Approximate values from a learned model.

ML-r²SCAN gives La2Ni3In5 (P-4m2) a visible light transmittance of a 10 nm film of 28.9 %. ML-r²SCAN gives Ta2Zn (I4/mmm) a visible light transmittance of a 10 nm film of 21.2 %. ML-r²SCAN predicts that La2RhPdAu (P21/m) has a visible light transmittance of a 10 nm film of 26.4 %. ML-r²SCAN gives Mg6Mn5Al6Cu5 (Ibam) a visible light transmittance of a 10 nm film of 22.8 %.